# Predictions of a model fitted to DFT (not first-principles results)

1. KReH2Cl8 (P2221): ML-DFT-HSE06 predicted smallest direct band-gap energy Eg,dir 1.31 eV
2. Sr3Al2Sn3 (Cmcm): ML-DFT-r2SCAN reflectivity (450 nm) 54.0 %
3. cubic sodium oxide (111) deposited on rhombohedral molybdenum disulfide (0001): ML-r2SCAN+rVV10 shortest interatomic distance across the interface 2.87 Å
4. amorphous Si70Bi19Ga11 oxide: ML-r2SCAN+rVV10 (remark: a learned potential made the glass) bond length (mean) 1.784 Å
5. Pb2HgO2Cl2 (C2/m): ML-r2SCAN+rVV10 effective hole mass for density of states calculations 2.11 m_0
6. SrNi6P3Pd10 (F-43m): ML-DFT-r2SCAN spin polarisation P(EF) -33 %
7. nickel(111) on a hafnium carbide (110) substrate: ML-r2SCAN+rVV10 (remark: this method failed a lab check) wetting angle 30 degrees
8. Th2FeBa3O9 (P63/mmc, hexagonal): ML-r2SCAN+U inverse volume compressibility 120 GPa